Estimates for ideal, clean interfaces

YbSi2(10-11)/body-centered cubic W(111) interface by ML-estimated r2SCAN+rVV10 -> work of separation 3.8 J/m²
hexagonal La(0001)/RbLaS2(0001) interface by ML-estimated r2SCAN+rVV10 (remark: this method failed a lab check: work of separation) -> work of separation 0.2 J/m²
CuAl2(211)/SiSe2(100) interface by ML-estimated r2SCAN+rVV10 (remark: this method failed a lab check: work of separation) -> work of separation 0.3 J/m²
ZrTe3(001)/Ho(10-10) interface by ML-estimated r2SCAN+rVV10 -> work of separation 2 J/m²